Zn2La2O5 (R3m), (11-20) surface, from the bulk band edges; ML-r²SCAN; VBM depth below vacuum: 4.55 eV
lanthanum bismuth oxide LaBiO3 (R3c, #161), (10-14) slab, from the bulk band edges; ML-r²SCAN+U; VBM depth below vacuum: 5.24 eV
sodium lithium aluminum fluoride NaLi2Al3F12 (P63/m, #176), (10-10) slab, from the bulk band edges; ML-HSE06; VBM depth below vacuum: 11.02 eV
cesium cobalt oxide Cs14Co2O9 (P-3, #147), (2-1-11) slab, from the bulk band edges; ML-HSE06; VBM depth below vacuum: 2.07 eV